Approximate values from a learned model for known or invented materials (not calculations).

We ran ML-r2SCAN on Sr4MgB3S6 [Im-3m, #229] and found that its R at the reflectance dip is 6 %. When La3MgZn2 [P4/mmm, #123] is calculated with ML-r2SCAN, the R at the reflectance dip is 58 %. When Sc2Zr3Zn2 [R3m, #160] is calculated with ML-r2SCAN, the R at the reflectance dip is 54 %. We ran ML-r2SCAN on YSc2Au3 [P4/mmm, #123] and found that its R at the reflectance dip is 29 %. We ran ML-r2SCAN on Mo7C2 [Cmc2_1, #36] and found that its R at the reflectance dip is 56 %. We ran ML-r2SCAN on RuGeB [P-6m2] and found that its R at the reflectance dip is 41 %. When Ba4Mg3Pd [P4/mmm] is calculated with ML-r2SCAN, the R at the reflectance dip is 42 %. We ran ML-r2SCAN+rVV10 on MnNbS4 [C2/m, #12] and found that its R at the reflectance dip is 30 %. We ran ML-r2SCAN on Mo2ZnB2 [P4/mbm] and found that its R at the reflectance dip is 47 %. When Fe3Ni2Mn [P4/mmm] is calculated with ML-r2SCAN, the R at the reflectance dip is 52 %. When Ba2Sr2Zn3 [R-3m] is calculated with ML-r2SCAN, the R at the reflectance dip is 48 %. When Sr3BiPd [P6_3/mmc, #194] is calculated with ML-r2SCAN+rVV10, the R at the reflectance dip is 34 %. We ran ML-r2SCAN on CaPdAg [P-6m2, #187] and found that its R at the reflectance dip is 43 %. We ran ML-r2SCAN on Mg2Ir2GaAl [Ibam, #72] and found that its R at the reflectance dip is 51 %. When Pd2TaCu [P4/mmm, #123] is calculated with ML-r2SCAN, the R at the reflectance dip is 47 %. When Sr2V2FeCoAu5 [P-1, #2] is calculated with ML-r2SCAN, the R at the reflectance dip is 49 %.